Estimated by a model fitted to DFT

{"compound": "body-centered cubic K(110) on top of cubic YB12(110)", "method": "ML-estimated r²SCAN+rVV10", "work of separation [J m-2]": 1.4}
{"compound": "rhombohedral KLuS2(0001) on top of orthorhombic Pb2OClF(001)", "method": "ML-estimated r²SCAN+rVV10", "work of separation [J m-2]": 0.29}
{"compound": "orthorhombic Pd3Te2(010) on top of hexagonal Ta2AlC(0001)", "method": "ML-estimated r²SCAN+rVV10", "work of separation [J m-2]": 3.5}
{"compound": "Fddd TiGe2(111) on I-42d SiO2(100)", "method": "ML-estimated r²SCAN+rVV10", "remark": "this method failed a lab check: work of separation", "work of separation [J m-2]": 1.6}
{"compound": "hexagonal V2AlC(0001) on top of orthorhombic Ge2ON2(010)", "method": "ML-estimated r²SCAN+rVV10", "remark": "this method failed a lab check: work of separation", "work of separation [J m-2]": 3.82}
{"compound": "R-3 YI3(0001) on Fm-3m BaF2(111)", "method": "ML-estimated r²SCAN+rVV10", "work of separation [J m-2]": 0.24}
{"compound": "Ce(111) on WSi2(101) (molybdenum disilicide structure)", "method": "ML-estimated r²SCAN+rVV10", "remark": "this method has passed no lab check, and failed one on pairs that react", "work of separation [J m-2]": 3.25}
{"compound": "P4/mmm PdHg(111) on Cmcm TiSi2(001)", "method": "ML-estimated r²SCAN+rVV10", "work of separation [J m-2]": 2.6}
{"compound": "Pm-3m LaZn(100) on Cmcm Hf3AlN(001)", "method": "ML-estimated r²SCAN+rVV10", "work of separation [J m-2]": 2.74}
{"compound": "L12-ordered CuAu3(111) on top of monoclinic MoO2(010)", "method": "ML-estimated r²SCAN+rVV10", "work of separation [J m-2]": 1}
{"compound": "Al(111)–TiC(001) interface", "method": "ML-estimated r²SCAN+rVV10", "remark": "this method has passed no lab check, and failed one on pairs that react", "work of separation [J m-2]": 2.04}
{"compound": "C15 PrPt2(110) on top of tetragonal ZnSiAs2(110)", "method": "ML-estimated r²SCAN+rVV10", "remark": "this method failed a lab check: work of separation", "work of separation [J m-2]": 2.05}
{"compound": "hexagonal ScB2(0001) on top of hexagonal Ti2GaC(0001)", "method": "ML-estimated r²SCAN+rVV10", "work of separation [J m-2]": 8.99}
{"compound": "Rh(001) on LaB6(111) (calcium hexaboride structure)", "method": "ML-estimated r²SCAN+rVV10", "remark": "this method has passed no lab check, and failed one on pairs that react", "work of separation [J m-2]": 3.45}
{"compound": "cubic TiRu(111) on top of C49 ZrSi2(021)", "method": "ML-estimated r²SCAN+rVV10", "work of separation [J m-2]": 4.6}
{"compound": "orthorhombic Sc2Te3(001) on top of tetragonal AgLaOS(102)", "method": "ML-estimated r²SCAN+rVV10", "work of separation [J m-2]": 0.81}